ML estimates for known or invented materials (not simulated directly)

- AlGePSr2 [#11], Ni-on-Al substitution (NiAl): ML-DFT-HSE06 (remark: further charges may be stable) (−1/0) thermodynamic transition level above the valence band edge 0.3 eV